* hexagonal Sr3(BO3)(PO4) (P63mc): ML-r2SCAN meta-GGA mean LO phonon frequency ωLO 48.1 meV
* cubic MgNi3N (magnesium nickel nitride) (Pm-3m): ML-r2SCAN meta-GGA Young modulus 183 GPa
* rhombohedral Nb2Sn10Se17S2 (R-3m): ML-r2SCAN+rVV10 spin-orbit-corrected cohesive energy E_coh 3.64 eV atom⁻¹
* PtAg6Rh2 (C2/m): ML-r2SCAN meta-GGA maximum plasma frequency 4.66 eV
* hexagonal WTe (tungsten telluride) (P-6m2): ML-r2SCAN meta-GGA atomic volume 24.9 Å3/atom
* hexagonal GaCo21Sb2 (gallium cobalt antimonide) (P-62c): ML-r2SCAN meta-GGA energy change from FM to the most stable non-FM ordering 43 meV per magnetic atom
* P63/mmc Sm(0001) on I4/mmm Sr4P2O(001), fit 2: ML-r2SCAN+rVV10 with HSE06 band edges (remark: this method failed a lab check; 4f levels left out) p-SBH 1.97 eV
* triclinic Sr3LaMn2W2O12 (P1): ML-r2SCAN+U maximum local spin magnetic moment μ_spin within a sphere 4.22 μ_B